Estimates, from a fitted model

For each compound: ML-estimated band gap [eV]; ML-estimated total thermal conductivity [W/(m K)]; ML-estimated heat of formation [eV atom⁻¹]; ML-estimated characteristic Debye temperature [kelvins]; ML-estimated static relative permittivity
NaNi(SO4)2 [P21/c] | 4.18 2.96 -1.65 450 6.1
LiMn2F5 | 7.31 2.53 -2.99 420 8.0
As2 Bi2 K2 Se9 | 1.19 0.55 -0.46 160 26.5
Ce2Te0.9Ge0.1O2 | 1.98 2.29 -3.22 270 18.6
Eu0.88Ge0.12Se | 1.72 1.42 -2.07 220 12.8
Cl4 O5 Sr3 Ti2 | 3.25 1.81 -3.09 310 17.5
Na2Fe2GeSe6 | 1.37 1.35 -0.65 180 10.7
As1 Br2 La3 Se5 [Cc, #9] | 2.03 0.66 -1.75 200 15.4
Ga0.99Be0.01As | 1.43 25.5 -0.41 340 12.8
Ag1 Bi1 Br6 Rb2 | 2.10 0.366 -1.22 140 13.2
MgIn2Te4 | 1.56 1.36 -0.59 170 11.0
ordered AgIn0.5Al0.5Te2 | 1.53 0.97 -0.37 170 10.0
Cs0.5Rb0.5InS2 | 3.26 1.10 -1.14 180 8.7
K10 Se17 Sn4 Zn4 | 2.21 0.80 -1.03 180 8.6
Rb2MgSn3Te1.6Se6.4 [P2_12_12_1, #19] | 1.66 0.497 -0.78 150 10.3
Fe1.95Co0.05O3 | 2.13 9.6 -1.70 580 22.4
Sr4SnS6 | 2.71 1.00 -1.90 270 12.4
Ag17 As2 S18 Tl3 | 1.29 0.226 -0.16 160 14.6
H2Se | 4.24 4.19 -0.06 170 4.65
Cu1 Eu1 S3 Y1 | 1.93 1.44 -1.95 280 14.2
Cs2 S8 Sn3 Zn1 | 2.77 0.75 -0.88 190 9.1
Cd1 Mn1 O3 | 1.88 3.33 -1.68 430 20.4
ZnSe0.3S0.7 | 3.19 8.0 -1.00 320 8.6
Ag1 S6 Sb2 Sc1 | 1.39 0.86 -0.70 230 34.4